Recall: the ML-estimated ΔH_f of Rb2CsPuBr6 is -2.06 eV atom⁻¹.
Hint: USiTe has an ML-estimated formation enthalpy per atom of -0.77 eV/atom.
Subject: Th2Fe2C3 ML-estimated atomic volume
Hi, the value is 15.50 Å³.